ML-r2SCAN+rVV10 with HSE06 band edges gives Ir(111) on a SrMoO₄(001) substrate a Φ_Bn of 1.37 eV. ML-r2SCAN+rVV10 with HSE06 band edges predicts that Cd(0001) on a MoO₃(100) substrate has a Φ_Bn of 0.44 eV. ML-r2SCAN+rVV10 with HSE06 band edges predicts that W(110) on a MgWO₄(1̄11) substrate has a Φ_Bn of 0.84 eV. ML-r2SCAN+rVV10 with HSE06 band edges gives Al(001) on BaO(110) (rock salt structure) a Φ_Bn of 0.09 eV. ML-r2SCAN+rVV10 with HSE06 band edges predicts that Y(0001) on B2O3(01−11) (trigonal boria structure) has a Φ_Bn of 2.66 eV. ML-r2SCAN+rVV10 with HSE06 band edges gives Ti(0001) on a tetragonal zirconia-structured ZrO₂(001) substrate a Φ_Bn of 0.93 eV. ML-r2SCAN+rVV10 with HSE06 band edges gives Ta(110) on Y2Si2O7(110) (thortveitite structure) a Φ_Bn of 1.84 eV. ML-r2SCAN+rVV10 with HSE06 band edges predicts that AgMg(110) on a GaN(112̄0) substrate has a Φ_Bn of 1.30 eV. ML-r2SCAN+rVV10 with HSE06 band edges gives Fe(110) on a LiF(001) substrate a Φ_Bn of 5.75 eV. ML-r2SCAN+rVV10 with HSE06 band edges predicts that Pb(111) on B2O3(01−11) (trigonal boria structure) has a Φ_Bn of 2.64 eV. ML-r2SCAN+rVV10 with HSE06 band edges gives TiN(001) on an YVO₄(100) substrate a Φ_Bn of 0.15 eV. ML-r2SCAN+rVV10 with HSE06 band edges gives Zn(0001) on a corundum-structured Al₂O₃(112̄0) substrate a Φ_Bn of 2.57 eV. ML-r2SCAN+rVV10 with HSE06 band edges predicts that CuPd(110) on a MgWO₄(010) substrate has a Φ_Bn of 1.14 eV. ML-r2SCAN+rVV10 with HSE06 band edges gives Be(0001) on a rutile-structured TiO₂(110) substrate a Φ_Bn of 0.38 eV. ML-r2SCAN+rVV10 with HSE06 band edges predicts that Sb(0001) on LiF(110) (rock salt structure) has a Φ_Bn of 6.35 eV. ML-r2SCAN+rVV10 with HSE06 band edges predicts that Cu₃Au(111) on a zinc blende-structured SiC(110) substrate has a Φ_Bn of 0.64 eV. ML-r2SCAN+rVV10 with HSE06 band edges predicts that Al(001) on a ZnTiO₃(0001) substrate has a Φ_Bn of 0.94 eV. ML-r2SCAN+rVV10 with HSE06 band edges predicts that Ni(001) on a MgWO₄(1̄11) substrate has a Φ_Bn of 0.94 eV. ML-r2SCAN+rVV10 with HSE06 band edges gives Cr(110) on a BaF₂(111) substrate a Φ_Bn of 2.44 eV. ML-r2SCAN+rVV10 with HSE06 band edges gives Be(0001) on a Sn-terminated SrSnO₃(010) substrate a Φ_Bn of 0.48 eV. ML-r2SCAN+rVV10 with HSE06 band edges predicts that Fe(110) on BaF2(110) (fluorite structure) has a Φ_Bn of 2.97 eV. ML-r2SCAN+rVV10 with HSE06 band edges predicts that K(110) on a Li₂CO₃(001) substrate has a Φ_Bn of 1.43 eV. ML-r2SCAN+rVV10 with HSE06 band edges predicts that Zn(0001) on a MgWO₄(1̄11) substrate has a Φ_Bn of 0.47 eV. ML-r2SCAN+rVV10 with HSE06 band edges predicts that Pt(001) on a brookite-structured TiO₂(001) substrate has a Φ_Bn of 1.12 eV.